Al3Sc(111)/Ta2O5(100) stack
functional: ML-r2SCAN+rVV10 with HSE06 band edges
n-SBH: 0.6 eV

Ga(010)/Sn-terminated CaSnO3(010) stack
functional: ML-r2SCAN+rVV10 with HSE06 band edges
n-SBH: 1.0 eV

In(101)/Ti-terminated PbTiO3(100) stack
functional: ML-r2SCAN+rVV10 with HSE06 band edges
n-SBH: 0.6 eV

Ni(111)/PbF2(111) stack
functional: ML-r2SCAN+rVV10 with HSE06 band edges
n-SBH: 2.4 eV

Pd(111)/baddeleyite-type HfO2(001) stack
functional: ML-r2SCAN+rVV10 with HSE06 band edges
n-SBH: 2.3 eV

Pt3Sn(111) on ZnTiO3(0001) (ilmenite structure)
functional: ML-r2SCAN+rVV10 with HSE06 band edges
n-SBH: 2.3 eV

Pt(111)/SnO2(101) stack
functional: ML-r2SCAN+rVV10 with HSE06 band edges
n-SBH: 0.5 eV

Cd(0001)/corundum-type Al2O3(11−20) stack
functional: ML-r2SCAN+rVV10 with HSE06 band edges
n-SBH: 2.6 eV

W(110)/ZnGa2O4(001) stack
functional: ML-r2SCAN+rVV10 with HSE06 band edges
n-SBH: 0.6 eV

Pb(001)/TiO2-terminated BaTiO3(001) stack
functional: ML-r2SCAN+rVV10 with HSE06 band edges
n-SBH: 0.0 eV

Tl(0001)/SrF2(111) stack
functional: ML-r2SCAN+rVV10 with HSE06 band edges
n-SBH: 3.0 eV

Cu(111) on LaScO3(001) (orthorhombic perovskite structure)
functional: ML-r2SCAN+rVV10 with HSE06 band edges
n-SBH: 2.5 eV